trigonal Ti3O (0001) on a cubic InSb (111)A substrate by ML-r²SCAN+rVV10 with HSE06 band edges (remark: this method failed a lab check) => hole barrier 0.23 eV
orthorhombic TiSi (001) on a cubic SrTiO3 (100) substrate by ML-r²SCAN+rVV10 with HSE06 band edges (remark: this method failed a lab check) => hole barrier 3.07 eV
α-Al (111) on an orthorhombic SrV2O6 (001) substrate by ML-r²SCAN+rVV10 with HSE06 band edges (remark: this method failed a lab check) => hole barrier 3.70 eV
hexagonal Ti (0001) on a cubic GeTe (100) substrate by ML-r²SCAN+rVV10 with HSE06 band edges (remark: this method failed a lab check) => hole barrier 0.05 eV
D8m W5Si3 (110) on a hexagonal GaS (0001) substrate by ML-r²SCAN+rVV10 with HSE06 band edges (remark: this method failed a lab check) => hole barrier 1.71 eV
cubic NiAl (111) on a hexagonal AlN (11-20) substrate by ML-r²SCAN+rVV10 with HSE06 band edges (remark: this method failed a lab check) => hole barrier 2.93 eV
tetragonal Ti5Te4 (110) on a rhombohedral MgCN2 (11-20) substrate by ML-r²SCAN+rVV10 with HSE06 band edges (remark: this method failed a lab check) => hole barrier 3.16 eV
orthorhombic HfSi (110) on an orthorhombic Sc2Se3 (111) substrate by ML-r²SCAN+rVV10 with HSE06 band edges (remark: this method failed a lab check) => hole barrier 1.02 eV
Fd-3m LaPt2(110) on Cmm2 V2MoO8(010) by ML-r²SCAN+rVV10 with HSE06 band edges (remark: this method failed a lab check) => hole barrier 2.10 eV
cubic LaRu2 (100) on a cubic SrS (100) substrate by ML-r²SCAN+rVV10 with HSE06 band edges (remark: this method failed a lab check) => hole barrier 2.86 eV
fcc Cu (100) on an orthorhombic RuSb2 (010) substrate by ML-r²SCAN+rVV10 with HSE06 band edges (remark: this method failed a lab check) => hole barrier 0.61 eV
cubic HfRu (111) on a tetragonal SrWO4 (001) substrate by ML-r²SCAN+rVV10 with HSE06 band edges (remark: this method failed a lab check) => hole barrier 4.98 eV
Pm-3m YMg(100) on I-42d AgInS2(103), fit 4 by ML-r²SCAN+rVV10 with HSE06 band edges (remark: this method failed a lab check) => hole barrier 1.38 eV
hexagonal Co (10-11) on a cubic CaF2 (110) substrate by ML-r²SCAN+rVV10 with HSE06 band edges (remark: this method failed a lab check) => hole barrier 5.86 eV
orthorhombic CaTi2O4 (001) on a cubic BN (110) substrate by ML-r²SCAN+rVV10 with HSE06 band edges (remark: this method failed a lab check) => hole barrier 3.44 eV
cubic Ir (110) on a trigonal CaCd2P2 (0001) substrate by ML-r²SCAN+rVV10 with HSE06 band edges (remark: this method failed a lab check) => hole barrier 0.91 eV